ML-r2SCAN+U gives orthorhombic Na2CuScF7 (space group No. 62) a ΔHf of -3.21 eV atom⁻¹.